Ag2VO2(NO4) (P-3m1), Ag vacancy, in the growth that favours it most; ML-r²SCAN with HSE06 band edges (remark: further charges may be stable); formation energy with Fermi level in mid gap 0.57 eV
trigonal RbLiTeCl$_6$ (P312, no. 149); ML-r²SCAN+rVV10; hole mass 15.0 m_e
Al0.125Ga0.875As/In0.125Ga0.875As on In0.5Ga0.5P(001); ML-HSE06+SOC (remark: this method failed a lab check); hole barrier from the first layer into the second -0.12 eV
tetragonal scandium oxide bromide (P4/nmm, no. 129), (001) surface plane; ML-DFT (LDA); ionization energy 7.55 eV